Compound	Symmetry	Method	Electron density of states mass [m_e]
C2H10Cl2N2Pd	#128	ML-r2SCAN+rVV10	3.3
C11H10ClPO2S	#2	ML-r2SCAN+rVV10	6.7
CdMgSe2	#160	ML-r2SCAN meta-GGA	0.155
TlPt(SO4)2	C2/m	ML-r2SCAN meta-GGA	7.1
MnO8S2Zn	#119	ML-r2SCAN+U	0.45
CdCl8PaTl2	#47	ML-r2SCAN+rVV10	8.3
C28H32MnN10S8	P-1	ML-r2SCAN+rVV10	7.3
As2Cr2Fe2O9	#62	ML-r2SCAN+U	1.78
BaLu2S4	#63	ML-r2SCAN meta-GGA	0.54
BiO6Rh3	#186	ML-r2SCAN meta-GGA	4.0
YMgB5O10	P21/c	ML-r2SCAN meta-GGA	1.93
Bi5MoO18Ti3Y	#1	ML-r2SCAN meta-GGA	3.7
RaYBO4	P21/m	ML-r2SCAN meta-GGA	0.68
Ba2Pb(OH)6	R-3	ML-r2SCAN+rVV10	2.01
Br5CdRb3	#140	ML-r2SCAN+rVV10	0.41
CsInTe3	#14	ML-r2SCAN+rVV10	2.08
Nb2MoSO8	I4mm	ML-r2SCAN+rVV10	3.1
Tb4Ga2O9	P21/c	ML-r2SCAN meta-GGA	0.43
Cr4F11S	#3	ML-r2SCAN+U	7.1
Lu2NiO5	#19	ML-r2SCAN+U	6.4
O2Sb2Te	#160	ML-r2SCAN+rVV10	0.87
Ac2CoLiO6	#139	ML-r2SCAN+U	3.6
Cu2F4Ge8H10N4O2	#14	ML-r2SCAN+rVV10	1.91
F9FeGa2	#164	ML-r2SCAN+U	34